# Neural-network predictions

At the ML-r²SCAN level, Pu2MnFe3Si4 (space group Cc) shows an enthalpy of formation of -0.44 eV atom⁻¹. According to ML-r²SCAN+rVV10, PdSiS₃ (space group C2/m) has an effective mass (holes) of 1.73 mₑ. According to ML-HSE06, YNi2SbO6 (space group R3) has an electronic contribution to the dielectric constant of 4.05. According to ML-r²SCAN+rVV10, Fd3̄m ZnAl₂O₄(100) with a P6̄2m TaN(112̄0) overlayer, lattice match 3 (remark: this method failed a lab check) has a work of interfacial separation of 2.02 J m-2. According to ML-r²SCAN, BiSc3Te6 (space group P2/m) (at 300 K) has a lattice thermal conductivity κ_pure of isotopically pure material of 1.62 W m-1 K-1. At the ML-r²SCAN level, bismuth palladium oxide (BiPd₆O₈) (space group Fm3̄m) shows an incompressibility of 156 GPa. At the ML-r²SCAN+rVV10 level, P3̄1m SrSb₂O₆(101̄2) with a Pm3̄m Ba₃SnO(100) overlayer (remark: this method failed a lab check) shows a work of interfacial separation of 2.34 J m-2. At the ML-r²SCAN level, molybdenum iron arsenide (MoFe₆As₄) (space group I4mm) shows an unscreened plasma frequency of 1.70 eV. According to ML-r²SCAN+rVV10, a-S₄₈As₃₄Te₁₈ (remark: a learned potential made the glass) has a formation energy relative to the pure elements of 0.00 eV atom⁻¹. At the ML-HSE06 level, amorphous As70Ti24Y6 oxynitride with 37% N (remark: a learned potential made the glass) shows a predicted energy gap including band tails of 2.80 eV. At the ML-r²SCAN level, the (32̄1̄2) facet of calcium hafnium oxide (CaHfO₃) (space group R3̄) (from the bulk band edges) shows an IP of 6.66 eV. At the ML model of the study of adsorption in HSE06 (starting from r²SCAN's structures) level, the (112) HoW₂SiC surface (space group Cmcm) shows a ΔE_ads(NH₃) at the HSE06 level of -1.33 eV.